Estimated by a model fitted to DFT

## Be(0001) on SiC(11−20) (4H structure)
estimated r²SCAN+rVV10 results
remark: this method failed its lab check
work of separation: 2.45 J/m²

## film of FePd(001) on SrTiO3(110)
estimated r²SCAN+rVV10 results
remark: this method failed a lab check: work of separation
work of separation: 1.9 J/m²

## film of Zr3AlN(021) on PdAs2(100)
estimated r²SCAN+rVV10 results
work of separation: 3.29 J/m²

## P6/mmm NbB2(10-11) on R-3m BaGeF6(01-12)
estimated r²SCAN+rVV10 results
remark: this method failed a lab check: work of separation
work of separation: 0.66 J/m²

## film of CuGaSe2(110) on LaCrO3(100)
estimated r²SCAN+rVV10 results
work of separation: 1.38 J/m²

## film of MgAg(110) on AlTi4N3(0001)
estimated r²SCAN+rVV10 results
work of separation: 3.22 J/m²

## film of c-BN(111)B on KF(100)
estimated r²SCAN+rVV10 results
work of separation: 0.74 J/m²

## film of Ta3B2(110) on Ti5Si3(10-10)
estimated r²SCAN+rVV10 results
work of separation: 4.61 J/m²

## film of NbIr(100) on hexagonal CdS(10-10)
estimated r²SCAN+rVV10 results
remark: this method failed a lab check: work of separation
work of separation: 1.98 J/m²

## R-3m LiRhO2(0001) on Fm-3m RbI(100)
estimated r²SCAN+rVV10 results
work of separation: 0.61 J/m²

## film of hexagonal La(0001) on Si(100)
estimated r²SCAN+rVV10 results
remark: this method failed a lab check: work of separation
work of separation: 2.99 J/m²

## film of Al2Ge2O7(11-1) on B(01-12)
estimated r²SCAN+rVV10 results
work of separation: 2.43 J/m²